Surrogate-model predictions for known or invented materials

compound & functional & remark & gate electrode EWF [eV] \\
\hline
Cd3Ta on amorphous Al2O3 with 4.5 O/nm² between them & ML-r2SCAN meta-GGA & a learned potential made the glass; this method failed a lab check & 4.60 \\
Fe$_{3}$W/amorphous HfO$_{2}$ stack & ML-r2SCAN meta-GGA & a learned potential made the glass; this method failed a lab check & 4.10 \\
V$_{3}$Mg/amorphous SiO$_{2}$ stack & ML-r2SCAN meta-GGA & a learned potential made the glass; this method failed a lab check & 3.39 \\
Pb$_{3}$Ta/amorphous HfO$_{2}$ stack & ML-r2SCAN meta-GGA & a learned potential made the glass; this method failed a lab check & 4.14 \\